Surrogate-model predictions

ML-r2SCAN+rVV10 predicts that hexagonal NbGe$_{2}$(0001) grown on cubic PbS(111) (remark: this method failed a lab check: work of separation) has an interfacial work of separation of 1.04 J m⁻².